Estimates, from a fitted model

ML-estimated energy of formation [eV/atom]
Tl₅WCl₉: -1.1
La7Zn10: -0.34
Cs₈GeTe₆: -1.1
Li₂N₂O₄: -1.0
CaFeSiO4Br: -2.6
Zr₀.₈₃Gd₀.₂Se₂ [P3̄m1]: -1.6
Li₂Te₅: -0.44
Co₃N₀.₄C₀.₇: 0.07